Output of a DFT surrogate for materials that may not exist

Calculations on a LaxBi1−xScO3 (x = 0.5)/KTaxSb1−xO3 (x = 0.75) heterostructure, (001) orientation, at the in-plane lattice constant of La0.5Bi0.5ScO3 with an ML model of a dielectric-dependent hybrid + SOC (remark: this method failed a lab check) yield a hole barrier from La0.5Bi0.5ScO3 into KTa0.75Sb0.25O3 of 1.06 eV.
With an ML model of a dielectric-dependent hybrid + SOC, we obtain for a BaxPb1−xHfO3 (x = 0.5)/SrxPb1−xHfO3 (x = 0.5) heterostructure, (001) orientation, at the in-plane lattice constant of K0.5Na0.5NbO3 (remark: this method failed a lab check) a hole barrier from Ba0.5Pb0.5HfO3 into Sr0.5Pb0.5HfO3 of -0.20 eV.
Calculations on a β-(AlxGa1−x)2O3 (x = 0.375)/β-AlGaO3 heterostructure, (010) orientation, at the in-plane lattice constant of β-Al0.25Ga1.75O3 with an ML model of a dielectric-dependent hybrid + SOC (remark: this method failed a lab check) yield a hole barrier from β-Al0.75Ga1.25O3 into β-AlGaO3 of 0.03 eV.
With an ML model of a dielectric-dependent hybrid + SOC, we obtain for a β-Al0.5In0.25Ga1.25O3/β-(AlxIn1−x)2O3 (x = 0.75) heterostructure, (−201) orientation, at the in-plane lattice constant of β-Ga2O3 (remark: this method failed a lab check) a hole barrier from β-Al0.5In0.25Ga1.25O3 into β-Al1.5In0.5O3 of 0.20 eV.
With an ML model of a dielectric-dependent hybrid + SOC, we obtain for a BaTiO3/SrHfxSn1−xO3 (x = 0.25) heterostructure, (001) orientation, at the in-plane lattice constant of KTaO3 (remark: this method failed a lab check) a hole barrier from BaTiO3 into SrHf0.25Sn0.75O3 of 0.97 eV.
Calculations on BiGaO3/KTaO3 on KNbO3(001) with an ML model of a dielectric-dependent hybrid + SOC (remark: this method failed a lab check) yield a hole barrier from BiGaO3 into KTaO3 of 0.87 eV.
With an ML model of a dielectric-dependent hybrid + SOC, we obtain for a KNbO3/PbHfxSn1−xO3 (x = 0.25) heterostructure, (001) orientation, at the in-plane lattice constant of SrHfO3 (remark: this method failed a lab check) a hole barrier from KNbO3 into PbHf0.25Sn0.75O3 of -0.26 eV.
Calculations on a LaScO3/La0.5Bi0.5Al0.25Sc0.75O3 heterostructure, (001) orientation, at the in-plane lattice constant of CaHfO3 with an ML model of a dielectric-dependent hybrid + SOC (remark: this method failed a lab check) yield a hole barrier from LaScO3 into La0.5Bi0.5Al0.25Sc0.75O3 of -0.76 eV.
Calculations on a PbSnO3/YInxLu1−xO3 (x = 0.75) heterostructure, (001) orientation, at the in-plane lattice constant of KNbS3 with an ML model of a dielectric-dependent hybrid + SOC (remark: this method failed a lab check) yield a hole barrier from PbSnO3 into YIn0.75Lu0.25O3 of 0.30 eV.
Calculations on a β-Al0.25In0.5Ga1.25O3/β-(InxGa1−x)2O3 (x = 0.125) heterostructure, (001) orientation, at the in-plane lattice constant of β-Al0.25Ga1.75O3 with an ML model of a dielectric-dependent hybrid + SOC (remark: this method failed a lab check) yield a hole barrier from β-Al0.25In0.5Ga1.25O3 into β-In0.25Ga1.75O3 of 0.18 eV.
Calculations on a β-(AlxGa1−x)2O3 (x = 0.75)/β-Al0.75In0.5Ga0.75O3 heterostructure, (010) orientation, at the in-plane lattice constant of β-Al0.25Ga1.75O3 with an ML model of a dielectric-dependent hybrid + SOC (remark: this method failed a lab check) yield a hole barrier from β-Al1.5Ga0.5O3 into β-Al0.75In0.5Ga0.75O3 of -0.20 eV.
With an ML model of a dielectric-dependent hybrid + SOC, we obtain for a BaxPb1−xTiO3 (x = 0.5)/SrHfO3 heterostructure, (001) orientation, at the in-plane lattice constant of BaHf0.25Ti0.75O3 (remark: this method failed a lab check) a hole barrier from Ba0.5Pb0.5TiO3 into SrHfO3 of 1.32 eV.
With an ML model of a dielectric-dependent hybrid + SOC, we obtain for a β-Ga2O3/β-AlGaO3 heterostructure, (010) orientation, at the in-plane lattice constant of β-AlIn0.25Ga0.75O3 (remark: this method failed a lab check) a hole barrier from β-Ga2O3 into β-AlGaO3 of 0.00 eV.
With an ML model of a dielectric-dependent hybrid + SOC, we obtain for a KxAg1−xNbO3 (x = 0.5)/SrSnO3 heterostructure, (001) orientation, at the in-plane lattice constant of SrTiO3 (remark: this method failed a lab check) a hole barrier from K0.5Ag0.5NbO3 into SrSnO3 of 1.19 eV.
With an ML model of a dielectric-dependent hybrid + SOC, we obtain for a β-(AlxGa1−x)2O3 (x = 0.75)/β-AlxIn1−xGaO3 (x = 0.75) heterostructure, (010) orientation, at the in-plane lattice constant of β-Al0.5In0.5GaO3 (remark: this method failed a lab check) a hole barrier from β-Al1.5Ga0.5O3 into β-Al0.75In0.25GaO3 of -0.15 eV.
With an ML model of a dielectric-dependent hybrid + SOC, we obtain for β-Ga2O3/β-Al1.25Ga0.75O3 on β-Al0.25Ga1.75O3(001) (remark: this method failed a lab check) a hole barrier from β-Ga2O3 into β-Al1.25Ga0.75O3 of 0.19 eV.
Calculations on a CaZrxTi1−xO3 (x = 0.25)/AgTaO3 heterostructure, (001) orientation, at the in-plane lattice constant of PbHfO3 with an ML model of a dielectric-dependent hybrid + SOC (remark: this method failed a lab check) yield a hole barrier from CaZr0.25Ti0.75O3 into AgTaO3 of -0.48 eV.
With an ML model of a dielectric-dependent hybrid + SOC, we obtain for a SrSnO3/SrxCa1−xZrO3 (x = 0.5) heterostructure, (001) orientation, at the in-plane lattice constant of Ba0.5Pb0.5Hf0.75Sn0.25O3 (remark: this method failed a lab check) a hole barrier from SrSnO3 into Sr0.5Ca0.5ZrO3 of -0.08 eV.
With an ML model of a dielectric-dependent hybrid + SOC, we obtain for a KxAg1−xTaO3 (x = 0.5)/BiScxIn1−xO3 (x = 0.25) heterostructure, (001) orientation, at the in-plane lattice constant of SrTiO3 (remark: this method failed a lab check) a hole barrier from K0.5Ag0.5TaO3 into BiSc0.25In0.75O3 of -0.66 eV.
With an ML model of a dielectric-dependent hybrid + SOC, we obtain for a KNbO3/CaZrxTi1−xO3 (x = 0.25) heterostructure, (001) orientation, at the in-plane lattice constant of Ba0.5Pb0.5TiO3 (remark: this method failed a lab check) a hole barrier from KNbO3 into CaZr0.25Ti0.75O3 of 0.18 eV.
Calculations on a Ba0.5Pb0.5Ti0.5Ge0.5O3/KTaO3 heterostructure, (001) orientation, at the in-plane lattice constant of BaSn0.5Ge0.5O3 with an ML model of a dielectric-dependent hybrid + SOC (remark: this method failed a lab check) yield a hole barrier from Ba0.5Pb0.5Ti0.5Ge0.5O3 into KTaO3 of 0.67 eV.
With an ML model of a dielectric-dependent hybrid + SOC, we obtain for a SrZrO3/BaxSr1−xTiO3 (x = 0.5) heterostructure, (001) orientation, at the in-plane lattice constant of Ba0.5Sr0.5TiO3 (remark: this method failed a lab check) a hole barrier from SrZrO3 into Ba0.5Sr0.5TiO3 of -0.83 eV.
With an ML model of a dielectric-dependent hybrid + SOC, we obtain for a KNbO3/Sr0.5Ca0.5Sn0.75Ge0.25O3 heterostructure, (001) orientation, at the in-plane lattice constant of PbSn0.5Ti0.5O3 (remark: this method failed a lab check) a hole barrier from KNbO3 into Sr0.5Ca0.5Sn0.75Ge0.25O3 of 0.60 eV.
With an ML model of a dielectric-dependent hybrid + SOC, we obtain for a LaScO3/CaHfxSn1−xO3 (x = 0.25) heterostructure, (001) orientation, at the in-plane lattice constant of BaTiO3 (remark: this method failed a lab check) a hole barrier from LaScO3 into CaHf0.25Sn0.75O3 of 0.74 eV.
Calculations on KTa0.5Sb0.5O3/Sr0.5Pb0.5ZrO3 on AgNbO3(001) with an ML model of a dielectric-dependent hybrid + SOC (remark: this method failed a lab check) yield a hole barrier from KTa0.5Sb0.5O3 into Sr0.5Pb0.5ZrO3 of -1.56 eV.
Calculations on a SrHfxTi1−xO3 (x = 0.75)/YInO3 heterostructure, (001) orientation, at the in-plane lattice constant of SrHf0.75Ti0.25O3 with an ML model of a dielectric-dependent hybrid + SOC (remark: this method failed a lab check) yield a hole barrier from SrHf0.75Ti0.25O3 into YInO3 of -0.43 eV.
With an ML model of a dielectric-dependent hybrid + SOC, we obtain for a BaxSr1−xHfO3 (x = 0.5)/SrSnO3 heterostructure, (001) orientation, at the in-plane lattice constant of KTaO3 (remark: this method failed a lab check) a hole barrier from Ba0.5Sr0.5HfO3 into SrSnO3 of 0.29 eV.
Calculations on a PbHfO3/BaZrO3 heterostructure, (001) orientation, at the in-plane lattice constant of PrScO3 with an ML model of a dielectric-dependent hybrid + SOC (remark: this method failed a lab check) yield a hole barrier from PbHfO3 into BaZrO3 of 1.17 eV.
Calculations on a PbHfxSn1−xO3 (x = 0.25)/AgNbO3 heterostructure, (001) orientation, at the in-plane lattice constant of CaZr0.5Hf0.5O3 with an ML model of a dielectric-dependent hybrid + SOC (remark: this method failed a lab check) yield a hole barrier from PbHf0.25Sn0.75O3 into AgNbO3 of -0.25 eV.
With an ML model of a dielectric-dependent hybrid + SOC, we obtain for a CaTiO3/AgNbxSb1−xO3 (x = 0.75) heterostructure, (001) orientation, at the in-plane lattice constant of La0.5Bi0.5ScO3 (remark: this method failed a lab check) a hole barrier from CaTiO3 into AgNb0.75Sb0.25O3 of -0.37 eV.
With an ML model of a dielectric-dependent hybrid + SOC, we obtain for NaTaO3/Ca0.5Pb0.5ZrO3 on PbSn0.5Ti0.5O3(001) (remark: this method failed a lab check) a hole barrier from NaTaO3 into Ca0.5Pb0.5ZrO3 of -1.16 eV.
With an ML model of a dielectric-dependent hybrid + SOC, we obtain for Ba0.5Sr0.5HfO3/PbSn0.25Ti0.75O3 on Ba0.5Ca0.5ZrO3(001) (remark: this method failed a lab check) a hole barrier from Ba0.5Sr0.5HfO3 into PbSn0.25Ti0.75O3 of -1.25 eV.